formula & space group & system & method & remark & result \\
\hline
Sr2VN3 & C2/c & Si on N's site & ML-HSE & further charges may be stable & E(+/0) - E$_{VBM}$ 1.06 eV \\
CaPt$_2$Zn(0001) surface & #166 & - & ML-r²SCAN & - & work function 2.54 eV \\
K$_3$Sc$_2$SbTe$_6$ & #12 & - & ML-r2SCAN+rVV10 & - & hole effective mass m$_p$* 1.01 mₑ \\
TaN-terminated tungsten carbide-type TaN(10−11)–RuAl(110) interface & - & - & ML-r2SCAN+rVV10 & this method failed a lab check & work of separation W$_{sep}$ 3.67 J/m2 \\
ThO$_2$(111)–Au(001) interface & - & - & ML-r2SCAN+rVV10 & this method failed a lab check & work of separation W$_{sep}$ 0.84 J/m2 \\
Al3Sc(111) on LiCl(001) (rock salt structure) & - & - & ML-r2SCAN+rVV10 & this method failed a lab check & work of separation W$_{sep}$ 0.29 J/m2 \\
La$_4$N$_2$Se$_3$ & #15 & bromine replacing selenium (BrSe) & ML-HSE & further charges may be stable & E(+/0) - E$_{VBM}$ 2.41 eV \\
amorphous Sb14S66Se20 & - & - & ML-r2SCAN+rVV10 & a learned potential made the glass & Young's modulus of elasticity 12.8 GPa \\
Si2N & P42/mnm & (201) surface & ML-r²SCAN & - & work function 4.59 eV \\
hexagonal AuSn(10-10) on a hexagonal Re(10-10) substrate & - & - & ML-r2SCAN+rVV10 & this method failed a lab check & work of separation W$_{sep}$ 3.00 J/m2 \\
a-Si$_{0.55}$Hf$_{0.45}$O$_x$ & - & - & ML-r2SCAN with HSE06's shift & a learned potential made the glass; this method failed a lab check & estimated E$_g$ (Tauc) 6.06 eV \\
Pa$_2$SnS$_6$ & #15 & - & ML-r2SCAN+rVV10 & - & electron effective mass 11.8 mₑ \\
a-S$_{0.81}$Ga$_{0.19}$ & - & - & ML-r2SCAN with HSE06's shift & a learned potential made the glass; this method failed a lab check & estimated E$_g$ (Tauc) 2.02 eV \\
Ti$_5$AsN$_6$(131) surface & #12 & - & ML-r²SCAN & - & work function 3.96 eV \\
β-Al$_{0.5}$In$_{0.25}$Ga$_{1.25}$O$_3$/β-AlIn$_x$Ga$_{1-x}$O$_3$ (x = 0.5) heterojunction, pseudomorphic on β-Al$_{0.5}$Ga$_{1.5}$O$_3$(001) & - & - & an ML model of a dielectric-dependent hybrid + SOC & this method failed a lab check & valence band offset (β-Al$_{0.5}$In$_{0.25}$Ga$_{1.25}$O$_3$ relative to β-AlIn$_{0.5}$Ga$_{0.5}$O$_3$) 0.00 eV \\
a-Al$_{0.83}$Si$_{0.09}$La$_{0.08}$O$_{1.54}$ & - & - & ML-r2SCAN with HSE06's shift & a learned potential made the glass; this method failed a lab check & estimated E$_g$ (Tauc) 6.37 eV \\
Ba$_2$HfO$_2$S$_2$(210) surface & #139 & from the bulk band edges & ML-HSE & - & IP 5.08 eV \\
ordered Al$_{0.6}$In$_{0.4}$ & #215 & - & ML-r²SCAN & - & plasma frequency ω$_p$ 9.12 eV \\
BaPdTe & #109 & iodine replacing tellurium (ITe) & ML-r2SCAN+rVV10 with HSE06 band edges & further charges may be stable & E(+/0) - E$_{VBM}$ 0.99 eV \\
MnNb$_4$C$_2$S$_4$(10-1) surface & #10 & - & ML-RPBE & - & energy of adsorption of CO (GGA-RPBE) -0.74 eV \\
K/CdTe(001) interface & - & - & ML-r²SCAN & - & interfacial energy γ -2.17 J/m2 \\
Al$_{0.9375}$Ga$_{0.0625}$As$_{0.5}$P$_{0.5}$/In$_x$Ga$_{1-x}$P (x = 0.375) heterojunction, pseudomorphic on GaP(001) & - & - & ML-HSE06 + SOC & this method failed a lab check & valence band offset (Al$_{0.9375}$Ga$_{0.0625}$As$_{0.5}$P$_{0.5}$ relative to In$_{0.375}$Ga$_{0.625}$P) -0.32 eV \\
Zn$_x$Cd$_{1-x}$Se (x = 0.375)/Al$_{0.4375}$Ga$_{0.5625}$As$_{0.4375}$Sb$_{0.5625}$ heterojunction, pseudomorphic on InP(001) & - & - & ML-HSE06 + SOC & this method failed a lab check & valence band offset (Zn$_{0.375}$Cd$_{0.625}$Se relative to Al$_{0.4375}$Ga$_{0.5625}$As$_{0.4375}$Sb$_{0.5625}$) -1.15 eV \\
NiGe(111)–Ni(111) interface & - & - & ML-r2SCAN+rVV10 & this method failed a lab check & work of separation W$_{sep}$ 3.34 J/m2 \\